Surrogate-model predictions

1. SiC [F-43m], vacancy-mediated As_C (V_C partner), q = +1, 3C: surrogate HSE06 kinetic barrier to long-range diffusion 5.42 eV
2. Pt [Fm-3m], vacancy-assisted Sn on Pt sites (with V_Pt), fcc: ML-estimated r2SCAN energy barrier for diffusion (excluding formation) 1.39 eV
3. BAs [F-43m], Hf migration by the interstitial mechanism, zinc-blende, charge +1: estimated HSE06 activation energy for migration 3 eV
4. monoclinic ZrO2, nearest-neighbor pair of Sn replacing a Zr atom and a Cl_O substitution: ML-estimated HSE06 binding energy (positive if they attract) (Cl_O(+1) + Sn_Zr(0) → Cl_O–Sn_Zr(+1)) 0.54 eV
5. α-Al2O3, F atom occupying an O site next to Fe substituting for Al: ML-HSE06 binding energy (positive if they attract) (F_O(+1) + Fe_Al(+1) → F_O–Fe_Al(+2)) -0.34 eV
6. Co [P63/mmc], N interstitial, hcp: estimated r2SCAN rate-limiting migration barrier 1.11 eV
7. β-Ga2O3, substitutional As on the Ga site paired with W on the Ga sublattice at nearest-neighbour distance: surrogate HSE06 (remark: shallow levels aren't counted) ε(+3/+2) referenced to the valence band edge 2.4 eV
8. germanium, one O atom in an interstitial position and Fe at an interstitial site side by side: estimated HSE06 (remark: shallow levels aren't counted) thermodynamic +1/0 level above the valence band 0.49 eV
9. alpha-quartz SiO2, substitutional Y on the Si site in the first coordination shell of Sn on the Si sublattice: ML-HSE06 charge-conserving binding energy for Sn_Si(0) + Y_Si(+1) → Sn_Si–Y_Si(+1) 0.48 eV
10. zinc-blende GaP, W_Ga–V_Ga pair in the 0 charge state: surrogate r2SCAN rate-limiting migration barrier 2.33 eV
11. zinc-blende AlAs [F-43m], complex of substitutional Ge on the Al site and one H atom in an interstitial position at nearest-neighbour separation: ML-HSE06 binding energy (positive if they attract) (Ge_Al(+1) + H_i(-1) → Ge_Al–H_i(0)) 0.68 eV
12. zinc-blende ZnSe, F substituting Se and migrating via a Se vacancy carrying total charge +1: ML-predicted r2SCAN diffusion barrier 2.18 eV
13. rhombohedral LaAlO3, complex of the V_La defect and the Ta_Al substitutional defect at nearest-neighbour separation: ML-HSE06 binding energy (positive if they attract) (Fermi level at the valence band's top) -0.01 eV
14. YOF [R-3m], interstitial Cr carrying total charge 0, rhombohedral: surrogate HSE06 activation energy for migration 1.6 eV
15. wurtzite GaN [P63mc], complex of a C atom at an interstitial site and interstitial K: ML-predicted HSE06 Fermi-level-dependent binding energy at the valence band's top -0.59 eV
16. beta-Si3N4 [P63/m], first-neighbour pair formed by Nb occupying one Si site and substitutional Sn on the Si site: surrogate HSE06 (remark: shallow levels aren't counted) ε(-1/-2) above the valence band maximum 4.27 eV
17. diamond, interstitial Ga carrying total charge +3: ML-estimated HSE06 kinetic barrier to long-range diffusion 2.16 eV
18. alpha-quartz GeO2 [P3121], Ba substituting for Ge next to Ti at a Ge site: ML-HSE06 (remark: shallow levels aren't counted) thermodynamic +1/0 level above the valence band 1.18 eV
19. hexagonal La2O3 [P-3m1], As_La-Cl_O complex: ML-predicted HSE06 (remark: shallow levels aren't counted) transition level above valence band (-3/-4) 5.17 eV
20. CuAu-I ordered InGaAs₂, vanadium at an interstitial site paired with an As vacancy, an ordered alloy: ML-HSE binding energy (positive if they attract) (v_As(+1) + vanadium_i(+1) + e⁻ → v_As–vanadium_i(+1)) 0.74 eV
21. bixbyite In2O3, nearest-neighbour pair of the Br-on-O substitution and a single Ca atom replacing In: ML-HSE06 binding energy for all-neutral constituents 2.61 eV
22. o-HfO2 [Pca21], complex of a Be atom occupying a Hf site and an extra, interstitial Li atom: ML-HSE06 (remark: shallow levels aren't counted) +1/-1 thermodynamic level (from VBM) 1.19 eV
23. bixbyite Sc2O3, Cu replacing a Sc atom next to Nb at a Sc site: ML-predicted HSE06 charge-neutral pair binding energy 4.85 eV
24. bixbyite Y2O3, nearest-neighbor pair of a Cu_i interstitial and barium on the yttrium site: ML-estimated HSE06 binding energy associated with Ba_Y(0) + Cu_i(+2) → Ba_Y–Cu_i(+2) 0.62 eV